A fitted model's guesses for real and hypothetical materials.

We ran ML-HSE06 on a Sr_Ga center in gallium(III) oxide in C2/m (remark: further charges may be stable) and found that its trap level E_t − E_v (−1/0) is 0.92 eV.

When Tl vacancy in TlGaSe2 in P-4m2 is calculated with ML-DD-RSH-CAM (remark: further charges may be stable), the trap level E_t − E_v (−1/0) is 0.00 eV.

We ran ML-r²SCAN+rVV10 with HSE06 band edges on a Va_F center in Ca2P4SF26 in Cmc2_1 (remark: further charges may be stable) and found that its trap level E_t − E_v (−1/0) is 4.53 eV.

We ran ML-r²SCAN+rVV10 with HSE06 band edges on a N_S center in ordered GeTe0.875S0.125 in P-1 (remark: further charges may be stable) and found that its trap level E_t − E_v (−1/0) is 0.01 eV.

We ran ML-HSE06 on a F_O center in kotoite (magnesium orthoborate) (remark: further charges may be stable) and found that its trap level E_t − E_v (−1/0) is 5.58 eV.

We ran ML-HSE06 on an Al_Zn center in NaZnN in P4/nmm (remark: further charges may be stable) and found that its trap level E_t − E_v (−1/0) is 1.69 eV.

When H vacancy in Cs2BeH4 in Pnma is calculated with ML-HSE06 (remark: further charges may be stable), the trap level E_t − E_v (−1/0) is 4.90 eV.

We ran ML-DD-RSH-CAM on an Al_Zr center in Zr2N2Se in P6_3/mmc (remark: further charges may be stable) and found that its trap level E_t − E_v (−1/0) is 0.00 eV.

When Cl on O's site in Sc2Hf2O5Se2 in I4/mmm is calculated with ML-r²SCAN with HSE06 band edges (remark: further charges may be stable), the trap level E_t − E_v (−1/0) is 2.41 eV.

When a Pt_Sn center in magnesium tin nitride in I-42d is calculated with ML-r²SCAN with HSE06 band edges (remark: further charges may be stable), the trap level E_t − E_v (−1/0) is 2.10 eV.

When Zr on Sc's site in CsScMo2O8 in P-3m1 is calculated with ML-HSE06 (remark: further charges may be stable), the trap level E_t − E_v (−1/0) is 5.19 eV.

When Ta vacancy in TlTaO4 in C2/m is calculated with ML-r²SCAN with HSE06 band edges (remark: further charges may be stable), the trap level E_t − E_v (−1/0) is 1.62 eV.

We ran ML-r²SCAN+rVV10 with HSE06 band edges on interstitial H in Cu6NbVTe8 in P-42m (remark: further charges may be stable) and found that its trap level E_t − E_v (−1/0) is 0.78 eV.

We ran ML-r²SCAN with HSE06 band edges on a Hg_S center in Lu2HgS4 in Fd-3m (remark: further charges may be stable) and found that its trap level E_t − E_v (−1/0) is 1.70 eV.

When a Li_Mg center in MgAu2F8 in P2_1/c is calculated with ML-DD-RSH-CAM (remark: further charges may be stable), the trap level E_t − E_v (−1/0) is 2.55 eV.

We ran ML-r²SCAN with HSE06 band edges on a Va_Al center in Al4Mo2O9 in P-3c1 (remark: further charges may be stable) and found that its trap level E_t − E_v (−1/0) is 1.18 eV.